Surrogate-model predictions

compound; symmetry; system; method; remark; result
zinc-blende GaSb; -; S on Sb's site next to interstitial Cl; estimated HSE06; -; association energy for S_Sb(+1) + Cl_i(-1) → S_Sb–Cl_i(0) 0.76 eV
monoclinic ZrO2; P21/c; Lu on Zr's site next to Si on Zr's site; ML-predicted HSE06; -; fixed-charge binding energy (q = -3) -0.14 eV
3C-SiC; F-43m; Ge substituting for Si adjacent to a single H interstitial; surrogate HSE06; -; binding energy at E_F = mid-gap 0.13 eV
La2O3; -; As atom at an interstitial site in the +5 charge state, hexagonal; ML-r2SCAN; -; activation energy for migration 2.02 eV
α-Al2O3; -; In_Al-Te_O complex; ML-estimated HSE06; -; binding energy at E_F = mid-gap 0.36 eV
wurtzite ZnO; P63mc; Cd on Zn's site next to La on Zn's site; surrogate HSE06; -; binding energy of the neutral pair 0.06 eV
germanium; -; -2 state of Sn_Ge with a neighbouring V_Ge; ML-r2SCAN; -; kinetic barrier to long-range diffusion 1.17 eV
beta-Si3N4; -; La_Si substitutional defect and an interstitial Na atom on neighbouring sites; ML-HSE06; -; binding energy of the -2 complex 0.21 eV
m-HfO2; -; W on Hf's site next to interstitial Mn; ML-HSE06; -; binding energy (positive if they attract) (Fermi level at the host's own trapped hole's level) -1.97 eV
wurtzite GaN; P63mc; Mn_Ga-W_Ga complex; ML-predicted HSE06; shallow levels aren't counted; +2/+1 thermodynamic level (from VBM) 1.36 eV
bixbyite In2O3; -; single Mg atom replacing In next to substitutional Y on the In site; ML-predicted HSE06; shallow levels aren't counted; location of ε(0/-1) above the valence band edge 0.83 eV
CaF2; -; Co_i [+3], fluorite-type; estimated HSE06; -; migration barrier 2.57 eV
wurtzite AlN; -; nearest-neighbor pair of a carbon atom at an interstitial site and a sulfur atom occupying a nitrogen site; ML-HSE06; -; fixed-charge binding energy for S_N(+1) + C_i(-2) → S_N–C_i(-1) 1.71 eV
zinc-blende BAs; -; Cd(i) with charge +2; ML-estimated HSE06; -; activation energy for migration 1.5 eV
rhombohedral perovskite LaAlO3; -; nearest-neighbor pair of a Mg atom occupying an Al site and B on the Al site; ML-estimated HSE06; shallow levels aren't counted; transition level above valence band (+1/0) 0.5 eV
hafnon (HfSiO4); -; single N interstitial immediately neighbouring Ga occupying one O site; ML-HSE06; -; binding energy of the neutral pair 3.05 eV
zinc-blende ZnS; -; Mg on the Zn site paired with an extra, interstitial Be atom; ML-estimated HSE06; -; energy gain upon Mg_Zn(0) + Be_i(0) → Mg_Zn–Be_i(0) 0.17 eV
zinc-blende CdTe; -; nearest-neighbor pair of an O_i interstitial and a manganese atom occupying a cadmium site; ML-HSE06; shallow levels aren't counted; E(0/-1) − E_VBM 1.3 eV
In0.5Ga0.5As, with In and Ga in alternate (001) planes (the real alloy is mostly random); -; complex of lanthanum at an indium site and an indium interstitial; surrogate HSE06; -; fixed-charge binding energy (q = +1) 0.26 eV
TiO2; I41/amd; diffusing Mo interstitials with charge +4, anatase; estimated r2SCAN; -; rate-limiting migration barrier 1.73 eV
periclase (MgO); -; Zn on the Mg sublattice adjacent to a single Al atom replacing Mg; ML-predicted HSE06; -; pair binding energy for a Fermi level at the conduction band's bottom 0.65 eV
zinc-blende InP; -; substitutional gallium on the phosphorus sublattice next to an extra, interstitial nickel atom; ML-predicted HSE06; shallow levels aren't counted; ε(+2/+1) − E_V 0.23 eV
β-Ga2O3; -; one Al atom in place of a host Ga atom and Ta occupying one Ga site on neighbouring sites; surrogate HSE06; shallow levels aren't counted; +1/0 ionization level above the VBM 3.85 eV
SiO2; P3221; Ba migration by the interstitial mechanism, α-quartz, charge +2; ML-estimated r2SCAN; -; migration barrier 0.5 eV